Machine-learning estimates, not calculations

CuSe2(101) [Pnnm] on top of Ti6O(0001) [P-31c]; ML-r2SCAN+rVV10; work of separation (WoS): 4.16 J m-2